Surrogate-model predictions

* monoclinic ZrO2 [P21/c], nearest-neighbour pair of one Lu atom in place of a host Zr atom and the Ta-on-Zr substitution: surrogate HSE06 (remark: shallow levels aren't counted) (0/-1) level measured from the valence band maximum 4.76 eV
* wurtzite GaN, titanium atom occupying a gallium site beside indium substituting for gallium: surrogate HSE06 (remark: shallow levels aren't counted) +1/0 charge-state transition energy above the VBM 2.88 eV
* α-quartz SiO2, Be on Si's site next to Zr on Si's site: ML-estimated HSE06 (remark: shallow levels aren't counted) transition level above valence band (0/-1) 2.66 eV
* monoclinic HfO2 [P21/c], Mg_Hf-Na_Hf pair: ML-predicted HSE06 (remark: shallow levels aren't counted) ε(0/-1) − E_V 0.86 eV